K3CoC6N6 in P-1 by ML-r²SCAN => specific heat at constant volume at 298 K 0.869 kJ/(kg K)
PuNa2Br6 in C2/m by ML-r2SCAN+U => specific heat at constant volume at 298 K 0.287 kJ/(kg K)
MgGeF6 in R-3 by ML-r²SCAN => specific heat at constant volume at 298 K 0.745 kJ/(kg K)
Ba4Bi6O19 in P3121 by ML-r²SCAN => specific heat at constant volume at 298 K 0.280 kJ/(kg K)
PtBaO3 in P63cm by ML-r²SCAN => specific heat at constant volume at 298 K 0.256 kJ/(kg K)
CuBeGe2As4 in I-42m by ML-r²SCAN => specific heat at constant volume at 298 K 0.349 kJ/(kg K)
CrLiS2 in P21/m by ML-r²SCAN => specific heat at constant volume at 298 K 0.723 kJ/(kg K)
GaCs6Sb3 in P21/m by ML-r2SCAN+rVV10 => specific heat at constant volume at 298 K 0.198 kJ/(kg K)
W2LaBa2N6 in I4/mmm by ML-r²SCAN => specific heat at constant volume at 298 K 0.251 kJ/(kg K)
Ra7Cr(BO3)6 in P1 by ML-r2SCAN+U => specific heat at constant volume at 298 K 0.293 kJ/(kg K)
PdNiSb2 in P-3m1 by ML-r²SCAN => specific heat at constant volume at 298 K 0.233 kJ/(kg K)
CoCuF3 in Pmma by ML-r2SCAN+U => specific heat at constant volume at 298 K 0.615 kJ/(kg K)
Sn2MgY6S14 in P3 by ML-r²SCAN => specific heat at constant volume at 298 K 0.420 kJ/(kg K)
Rh13Ba in Fm-3c by ML-r²SCAN => specific heat at constant volume at 298 K 0.225 kJ/(kg K)
AgZn2GaSe4 in P212121 by ML-r2SCAN+rVV10 => specific heat at constant volume at 298 K 0.303 kJ/(kg K)
Pd5LaSb2 in Immm by ML-r²SCAN => specific heat at constant volume at 298 K 0.213 kJ/(kg K)
MnRa6O8 in P21/c by ML-r2SCAN+U => specific heat at constant volume at 298 K 0.228 kJ/(kg K)
KSF5 in Cm by ML-r²SCAN => specific heat at constant volume at 298 K 0.856 kJ/(kg K)
Sn2AuNaCl6 in Fddd by ML-r2SCAN+rVV10 => specific heat at constant volume at 298 K 0.354 kJ/(kg K)
MnBC4N4 in P-43m by ML-r²SCAN => specific heat at constant volume at 298 K 0.915 kJ/(kg K)
Sn8Ge9Te9Se2S6 in P1 by ML-r2SCAN+rVV10 => specific heat at constant volume at 298 K 0.263 kJ/(kg K)
TiSrSi3O9 in P-6c2 by ML-r²SCAN => specific heat at constant volume at 298 K 0.622 kJ/(kg K)
RhY7S5 in Cmcm by ML-r²SCAN => specific heat at constant volume at 298 K 0.344 kJ/(kg K)
Cd3Sr3Te2SO3 in P63mc by ML-r²SCAN => specific heat at constant volume at 298 K 0.295 kJ/(kg K)
BeH2 in P42/mnm by ML-r²SCAN => specific heat at constant volume at 298 K 1.50 kJ/(kg K)
NiSb2O6 in C2/m by ML-r2SCAN+U => specific heat at constant volume at 298 K 0.406 kJ/(kg K)
CoHf3 in P4/mmm by ML-r²SCAN => specific heat at constant volume at 298 K 0.162 kJ/(kg K)
SrAgCl6 in R-3 by ML-r²SCAN => specific heat at constant volume at 298 K 0.465 kJ/(kg K)
Al3Li2NaTe18P6 in Pnna by ML-r2SCAN+rVV10 => specific heat at constant volume at 298 K 0.270 kJ/(kg K)
W2V2NaKO12 in Pc by ML-r²SCAN => specific heat at constant volume at 298 K 0.464 kJ/(kg K)
GaAgTe2 in P1 by ML-r2SCAN+rVV10 => specific heat at constant volume at 298 K 0.222 kJ/(kg K)
ErSBr in Pmmn by ML-r2SCAN+rVV10 => specific heat at constant volume at 298 K 0.252 kJ/(kg K)